Calculated results with some random noise added

* zinc-blende GaAs, arsenic replacing a gallium atom: approximate HSE06 +2/+1 level relative to the VBM 0.35 eV
* HfO2 (Pca21), scandium substituting for hafnium next to an extra, interstitial hydrogen atom: approximate HSE06 binding energy with pair and constituents neutral 5.02 eV
* α-quartz SiO2 (P3221), O vacancy in the first coordination shell of a vacant Si site: approximate HSE06 (remark: a lower state of v_O–v_Si(+2) may be missing; v_O–v_Si(+2) may not be converged) (+2/0) level measured from the valence band maximum 1.83 eV
* HfZrO4 (Pc), Sr_Hf-Ta_Hf pair, an ordered alloy: approximate HSE06 (remark: the host may rearrange around Sr_Hf–Ta_Hf(+1)) transition level above valence band (+1/-1) 0.84 eV
* wurtzite AlN, substitutional Li on the Al sublattice paired with S on the N site: approximate HSE06 binding energy evaluated at mid-gap 2.17 eV
* zinc-blende ZnSe, H interstitial beside In substituting for Zn: approximate HSE06 neutral complex dissociation energy 2.33 eV
* zinc-blende AlAs, 0 state of interstitial C, unpaired electrons: 2: approximate r2SCAN (remark: The search reached its limit of time before it had tried every likely hop, so a lower path is likelier than usual; If the spin changes on the way, to 0 unpaired electrons, the barrier in r2SCAN could be as low as 0.93 eV; If the spin changes on the way, to 0 unpaired electrons, the barrier in HSE06 could be as low as 0.80 eV) energy barrier for diffusion (excluding formation) (in all three dimensions) 1.59 eV
* hexagonal La2O3 (P-3m1), complex of Si at a site normally held by La and a single Si atom replacing La at nearest-neighbour separation: approximate HSE06 (remark: the host may rearrange around Si_La–Si_La(-2)) pair binding energy at total charge -2 0.82 eV
* wurtzite GaN, Al_Ga substitutional defect with a single C atom replacing Ga as its nearest neighbour: approximate HSE06 fixed-charge binding energy (q = +1) -0.15 eV
* ZnS (F-43m), diffusing Al interstitials in charge state +3, zinc-blende: approximate HSE06 (remark: In r2SCAN a form with the displaced host atom further from the guest, or the host further rearranged, lies up to 0.3 eV below the lowest compact form) migration enthalpy (in all three dimensions) 1.33 eV
* 4H-SiC, interstitial oxygen: approximate HSE06 location of ε(0/-2) above the valence band edge 2.13 eV
* garnet Y3Al5O12, W_i in charge state +2, unpaired electrons: 2: approximate r2SCAN kinetic barrier to long-range diffusion (in all three dimensions) 1.76 eV